Machine-learning estimates, not calculations

We ran surrogate r²SCAN on La migration by the vacancy mechanism in Ni [Fm-3m] (fcc, on Ni's site, paired with a vacancy of Ni) and found that its migration barrier is 1.64 eV.